Machine-learning estimates, not calculations

We ran surrogate HSE06 on interstitial Na beside a F atom occupying an O site in polar orthorhombic HfO2 and found that its fixed-charge binding energy (q = -2) is 0.91 eV. We ran ML-predicted r²SCAN on migration of the vanadium interstitial in 4H-SiC (charge state +2) and found that its migration barrier is 3.13 eV. We ran surrogate HSE06 on an interstitial Be atom and Hf occupying one Al site side by side in θ-Al2O3 (space group C2/m) (remark: shallow levels aren't counted) and found that its position of the +3/+1 level above the VBM is 3.98 eV.